Compound & Symmetry & Case & Theory & Work function Φ [eV] \\
\hline
MnCo2In3 & P4/mmm & (111) surface & ML-r²SCAN & 4.24 \\
Nd2MnZn6 & Fm-3m & (210) surface & ML-r²SCAN & 3.56 \\
(001)-oriented CaNiSb2 surface & #129 & - & ML-r²SCAN & 4.65 \\
(010)-oriented Nb3Ge5 surface & #14 & - & ML-r²SCAN & 4.32 \\